Estimates, from a fitted model

Columns: ML-estimated total thermal conductivity [W/(m K)]; ML-estimated bulk modulus [gigapascals]; ML-estimated shear modulus [GPa]
Ca3.02Sm0.98Bi3 | 1.1 42 24.9
Lu0.3Dy0.7BrO | 2.8 48 27.5
RuAs3 | 10 130 86
ScPdAs | 4.2 130 55
CuCo0.7Sn1.3S4 | 1.3 72 31.8
Sr4ErB3O10 | 1.6 80 41.0
Cd(GdTe2)2 | 1.1 43 16.2
Mn2Bi4O13 | 3.7 120 61
Cs5Bi3Br14 | 0.23 12 6.8
Cu3NbS3.92Se0.08 | 3.8 43 25.3
AsS3Bi | 0.76 31 17.2
NdBi2Br3 | 0.66 31 12.1
ScBiSe2O | 1.5 69 29.5
CsBa2F5 | 1.4 38 16.6
Cs2ErBr5 | 0.49 13 6.8
ZrSnCd [F-43m] | 14 90 50